# Learned estimates of DFT results for possibly hypothetical materials (not calculations)

With ML-DFT-HSE06, we obtain for an interstitial H atom in ordered PbZr₀.₅Ti₀.₅O₃ (R3m, rhombohedral) (remark: further charges may be stable) a (0/−1) charge transition level above the VBM of 3.5 eV. With ML-DFT-r2SCAN, we obtain for Al₂ZnBa₂ (Immm, orthorhombic) a bulk resistivity at room temperature of 81 μΩ·cm.